Estimates, from a fitted model

For each compound: ML-estimated Debye temperature Θ_D [K]; ML-estimated shear modulus G [GPa]; ML-estimated volume per atom [Å³]
Nb₀.₁V₁.₉Ni₀.₈₅Se₄: 270, 38.4, 17.9
F1 Pb1 Se3: 160, 13.4, 24
HLi2B2C: 760, 47.8, 9.0
Mo3 O1 (space group Pm-3n, no. 223): 400, 98, 13.3
As1 Cr1 H3 O10 Tl4: 210, 16.6, 14.4
B36 Ca3 N1 Si9: 970, 121, 10.2
CuNiSn (space group P63/mmc): 310, 52, 14.6
C2 Si1 W5: 390, 141, 12.4
Ca2.75Ba0.25Al3As5: 320, 33.5, 24
Ti3 Tl1: 300, 44.8, 18.1
Ce1 O1 Ru2 Si2: 380, 80, 15.5
Pt2 Si2 Sr1: 250, 44.0, 18.0
Co1 F4 Mn1: 410, 34.0, 12.4
PRu₀.₂Au₁.₈: 180, 28.1, 17.4
YCo₀.₉Ni₂.₁Sn₂: 320, 52, 17.3
C4 La2 Ru5: 370, 82, 14.4
La1 Mn1 N1 Ni1: 310, 48.4, 15.6
Ba1 Pd4 Sn12: 210, 25.8, 24
Mn2Zr4O: 310, 59, 17.0
Ni5 Si2 Tm1: 410, 73, 12.9
SrVAgO4: 310, 27.1, 14.6
Mg1 P1 Pd1: 290, 44.1, 15.8
FeGePt: 240, 45.0, 14.2
Fe1 K3 O8: 300, 14.1, 14.7
B3 W7: 450, 176, 12.4
K6Ba3Sn3PdSe14: 170, 11.9, 31
Cu₀.₀₃Ta₀.₃Au₀.₇S₂: 190, 17.4, 21
Ba₃Ni₂B₁.₆Y₀.₄O₂.₉: 280, 37.1, 17.8
HoAl2Ru2: 310, 56, 17.1
ZrP₀.₇₆S₁.₂₄: 380, 55, 18.4
As2 K1 Ru2: 230, 27.0, 21
Mn₀.₉₉Zn₀.₀₁O₂: 670, 101, 9.6